# A fitted model's guesses for possibly hypothetical materials (not simulated directly)

Compound	Symmetry	Method	Maximum thickness-shear-mode (TSM) coupling coefficient k² [%]
tetragonal Co2 La2 O7	I-4, #82	ML-r²SCAN+U and HSE06	1.5
rhombohedral Ca3 La4 O9	R3, #146	ML-r2SCAN	5.4
Cu2HgCTe3S	Cm	ML-r²SCAN+rVV10 and r²SCAN	3.8
Nb9VO25	I-4	ML-r2SCAN	0.7